The numbers that follow are not calculations or measurements: all are machine-learned estimates of what the specified method would give. Some random noise has been added.

The work of adhesion (energy per area to part the interface into relaxed surfaces, leaving the impurity where the energy is lower) obtained with ML-predicted r²SCAN+rVV10 for Cu(001) in contact with TaN(001) (rock salt type) across an interface containing 0.62 ML of Cr (remark: this method has passed no lab check, and failed one on pairs that react) is 4.0 J/m2.
The segregation energy (negative when the best interface site is more stable than a site inside the semiconductor) that ML-predicted r²SCAN assigns to an interstitial Ta atom at the interface of Ni$_3$Ge on Si(111) (remark: an idealized interface) is -1.82 eV.
Based on ML-predicted HSE, the pair binding energy (energy released on pairing) for neutral defects for the Te–Sn complex (Te_O–Sn_In) in cubic diindium trioxide is estimated at -0.9 eV.
If ML-predicted HSE is used for a N-for-O substitution paired with a Ni-for-Sr substitution in tetragonal strontium titanate (#140), the resulting pair binding energy (neutral defects, positive if bound) is about 2.37 eV.
Method: ML-predicted r²SCAN; property: segregation energy per atom (most stable interface position minus a position inside the semiconductor); structure: interstitial Cl at the interface between WGe$_2$ and Si(111) (remark: an idealized interface); value: -3.6 eV.
For In on the Si sublattice where Er$_5$Si$_3$ meets Si(111) (remark: an idealized interface), the interfacial segregation energy expected from ML-predicted r²SCAN is -1.5 eV.
Estimated segregation energy (minimum dopant energy over interface sites minus its energy within the semiconductor) for interstitial O at the interface between Ti$_5$Sn$_3$ and Si(111) (remark: an idealized interface) (ML-predicted r²SCAN): -0.7 eV.
Note on an overlayer of In(101) on HfO$_2$(100) (polar orthorhombic hafnia type) with 4.0e14 atoms/cm² of H at the buried interface (remark: this method failed a lab check: a work of adhesion's change between two substrates): work of separation after relaxation with ML-predicted r²SCAN+rVV10 is about 0.60 J/m2.
